Values estimated by a neural network for materials that may not exist.

- Nd3As2Se (0001) (space group P-3m1): ML-r²SCAN surface energy 1.29 J/m2